Output of a DFT surrogate for materials that may not exist (not simulated directly)

ML-r2SCAN+rVV10 run on bilayer AsTe (remark: this method failed a lab check) finished: reversible work of separation per unit interface area = 0.35 J/m^2
ML-r2SCAN run on Ca2LaCuF8 in C2221, (101) surface finished: surface energy per unit area = 0.5 J/m^2
ML-r2SCAN run on Mg2CdAs2 in Pmma, #51 finished: bulk elastic modulus = 53 GPa
ML-r2SCAN with HSE06 band edges run on V3Ir–O-terminated diamond (110) interface (remark: this method failed a lab check) finished: φ_Bn = 3.1 eV
ML-r2SCAN+rVV10 run on KLiHgTe2 in C2, #5 finished: average electron effective mass = 0.27 m_e
ML-r2SCAN+rVV10 run on amorphous Pd86Y10Ti4 oxide (remark: a learned potential made the glass) finished: per-atom formation energy = -1.3 eV atom⁻¹
ML-r2SCAN run on MoMnGaSi in P-6m2, #187 finished: unscreened plasma frequency = 3.2 eV
ML-r2SCAN+rVV10 run on TeSnS3 in C2/m, #12, (001)-oriented surface finished: ionization potential = 5.5 eV
ML-r2SCAN with HSE06 band edges run on Sr6ZrO8 in Fm-3m, #225, F dopant on an O site (F(O)) (remark: further charges may be stable) finished: donor level (1+/0) above E_v = 5.0 eV
ML-r2SCAN+rVV10 with HSE06 band edges run on monolayer MoTe2 on AuAl2(111) (remark: this method failed a lab check) finished: φ_Bn = 0.5 eV
ML-HSE06 run on Cu2HgBeSe3S in Cm, #8 finished: heat of formation = -0.4 eV atom⁻¹
ML-r2SCAN+rVV10 run on ZrSiS contact to ML GaSe finished: unrelaxed work of adhesion = 0.3 J/m^2
ML-r2SCAN run on amorphous silicon yttrium lanthanum oxide (Si0.76Y0.2La0.04O1.88) (remark: a learned potential made the glass) finished: ΔE_form = -3.1 eV atom⁻¹
ML-HSE06 run on Ni2Mo3O8 in P6_3mc, #186, (0001)-oriented surface, from the bulk band edges finished: ionization potential = 5.7 eV
ML-r2SCAN+rVV10 run on monolayer phosphorene on In(001) finished: unrelaxed work of adhesion = 0.5 J/m^2
ML-r2SCAN run on LiHf2(AsO4)3 in P2_12_12_1, #19 finished: hole effective mass = 11 m_e